Machine-learning estimates, not calculations

At the surrogate r2SCAN level, Sc-site Ca with an adjacent Sc vacancy with charge -4 in Sc2O3 (Ia-3) (bixbyite) shows a rate-limiting migration barrier of 2.57 eV.
According to estimated HSE06, Al on Zr's site next to Na on Zr's site in m-ZrO2 (remark: shallow levels aren't counted) has a charge transition level (0/-1) below the conduction band minimum of 4.46 eV.